| Compound | Symmetry | Case | Method | 90% quantile of the κL-weighted phonon frequency distribution [1/cm] |
|---|---|---|---|---|
| Ba₂ZnAsP | Cmc2₁, #36 | absolute temperature 300 K | ML-r2SCAN+rVV10 | 114 |
| Sr₃Sc₂ZnAg₂F₁₈ | P-1, #2 | absolute temperature 300 K | ML-r²SCAN | 278 |
| ordered CdSnAs₀.₅P₁.₅ | C2, #5 | absolute temperature 300 K | ML-r2SCAN+rVV10 | 72 |
| ordered Sn₀.₂₅Si₀.₇₅Te | Pm, #6 | absolute temperature 300 K | ML-r2SCAN+rVV10 | 103 |
| Bi₂HgO₄ | P-1, #2 | absolute temperature 300 K | ML-r²SCAN | 202 |
| CaLaGaO₄ | Pnma, #62 | absolute temperature 300 K | ML-r²SCAN | 127 |
| Ca5Ti3O13 | P63/m | at 300 K | ML-r²SCAN | 236 |
| TiTaF₇ | C2/m, #12 | absolute temperature 300 K | ML-r2SCAN+U | 290 |
| inverse spinel NiGa₂O₄ | P4₁22, #91 | absolute temperature 300 K | ML-r2SCAN+U | 128 |
| ordered Ba₀.₂₅Ca₀.₇₅O | Cmc2₁, #36 | absolute temperature 300 K | ML-r²SCAN | 232 |
| Th₂(CN₂)N₂ | P-3m1, #164 | absolute temperature 300 K | ML-r²SCAN | 171 |
| MnGePoO₆ | P-4, #81 | absolute temperature 300 K | ML-r2SCAN+U | 211 |
| CoFe₂TcO₆ | R3, #146 | absolute temperature 300 K | ML-r2SCAN+U | 166 |
| SrZrGe₄O₁₀ | P3₂21, #154 | absolute temperature 300 K | ML-r²SCAN | 287 |
| MgSbSe₂I | C2/m, #12 | absolute temperature 300 K | ML-r2SCAN+rVV10 | 108 |
| Au₂VS₆ | P3, #143 | absolute temperature 300 K | ML-r2SCAN+rVV10 | 86 |